Rough figures, taken from calculations and perturbed at random

monoclinic Ga₂O₃, (C(O)–In(Ga)) defect complex / approximate HSE06 / association energy for C(O)[0] + In(Ga)[0] ⇌ (C(O)–In(Ga))[0] (positive if bound): -0.07 eV
4H-SiC, (As(Si)–Sc(Si)) defect complex / approximate HSE06 / association energy for neutral defects (positive if bound): 3.28 eV
zircon-type ZrSiO₄, interstitial tin (Snᵢ) diffusion, charge state +4 / approximate r2SCAN (remark: In r2SCAN a form with the displaced host atom further from the guest, or the host further rearranged, lies up to 0.6 eV below the lowest compact form) / E_m along [0 0 1]: 0.45 eV
SiO2 (P3221), Zn migration by the interstitial mechanism, α-quartz, charge 0 / approximate HSE06 / E_m along [0 0 1]: 0.13 eV